Output of a DFT surrogate for known or invented materials.

ML-r²SCAN+rVV10 with HSE06 band edges predicts that monolayer ZrSe2 on NbC(100) (remark: this method failed a lab check) has a Schottky barrier Φ$_n$ of 0.2 eV.
ML-r²SCAN+rVV10 with HSE06 band edges gives the Pb (100)–ML MoTe$_2$ interface (remark: this method failed a lab check) a Schottky barrier Φ$_n$ of 0.5 eV.
ML-r²SCAN+rVV10 with HSE06 band edges predicts that the Mg (10-10)–ML antimonene interface (remark: this method failed a lab check) has a Schottky barrier Φ$_n$ of 0.7 eV.
ML-r²SCAN+rVV10 with HSE06 band edges predicts that the Ag (100)–ML InSe interface (remark: this method failed a lab check) has a Schottky barrier Φ$_n$ of 0.1 eV.
ML-r²SCAN+rVV10 with HSE06 band edges predicts that monolayer antimonene on AuAl2(111) (remark: this method failed a lab check) has a Schottky barrier Φ$_n$ of 0.7 eV.
ML-r²SCAN+rVV10 with HSE06 band edges predicts that the AuAl$_2$ (111)–ML BiOCl interface (remark: this method failed a lab check) has a Schottky barrier Φ$_n$ of -0.4 eV.
ML-r²SCAN+rVV10 with HSE06 band edges predicts that monolayer GaTe on Y(0001) (remark: this method failed a lab check) has a Schottky barrier Φ$_n$ of 1.0 eV.
ML-r²SCAN+rVV10 with HSE06 band edges predicts that the Cu$_3$Au (111)–ML GaSe interface (remark: this method failed a lab check) has a Schottky barrier Φ$_n$ of 0.8 eV.
ML-r²SCAN+rVV10 with HSE06 band edges gives monolayer HfS2 on PdTe2 (remark: this method failed a lab check) a Schottky barrier Φ$_n$ of 0.3 eV.
ML-r²SCAN+rVV10 with HSE06 band edges predicts that the CuZn (110)–ML Sb$_2$Te$_3$ interface (remark: this method failed a lab check) has a Schottky barrier Φ$_n$ of -0.3 eV.
ML-r²SCAN+rVV10 with HSE06 band edges predicts that monolayer PtTe2 on Co(0001) (remark: this method failed a lab check) has a Schottky barrier Φ$_n$ of 0.9 eV.
ML-r²SCAN+rVV10 with HSE06 band edges gives the ZrSiS–ML α-In$_2$Se$_3$ (octahedral In down) interface (remark: this method failed a lab check) a Schottky barrier Φ$_n$ of -0.2 eV.